ML estimates for real and hypothetical materials

orthorhombic MnOF(001) slab [Pmmn], from the bulk band edges
functional: ML-r2SCAN+U+rVV10
ionization energy: 7.41 eV